Estimated by a model fitted to DFT

| Compound | Space group | System | Theory | Result |
|---|---|---|---|---|
| zircon, ZrSiO4 | - | Ge on the Si sublattice and the La-on-Zr substitution on neighbouring sites | ML-estimated HSE06 | binding energy in the neutral charge state 0.1 eV |
| MgO | Fm-3m | complex of F in place of one O atom and Y at a Mg site | ML-predicted HSE06 | pair binding energy (F_O(+1) + Y_Mg(0) → F_O–Y_Mg(+1)) 0.19 eV |
| Si-I | - | Nb at a site normally held by Si and N at an interstitial site side by side | ML-predicted HSE06 | complex binding energy, Nb_Si(+1) + N_i(+1) → Nb_Si–N_i(+2) 0.38 eV |
| α-Al2O3 | - | B_Al-Ga_Al pair | ML-HSE06 | binding energy of the complex formed via B_Al(-2) + Ga_Al(-2) → B_Al–Ga_Al(-4) -0.06 eV |
| 2H-WSe2 | - | nearest-neighbour pair of Re at a site normally held by W and N substituting for Se | ML-estimated HSE06 | binding energy at E_F = the conduction band's bottom 0.02 eV |
| hexagonal La2O3 | P-3m1 | V_La-Mn_i complex | ML-HSE06 | fixed-charge binding energy for v_La(-3) + Mn_i(+3) → v_La–Mn_i(0) 3.33 eV |
| 4H-SiC | P63mc | manganese interstitial beside nitrogen replacing a carbon atom | ML-predicted HSE06 | binding energy (positive if they attract) (N_C(+1) + Mn_i(0) → N_C–Mn_i(+1)) 0.31 eV |
| monoclinic HfO2 | - | Y on the Hf site paired with a Cr interstitial | estimated HSE06 | binding energy (positive if they attract) (Fermi level at the conduction band's bottom) -0.2 eV |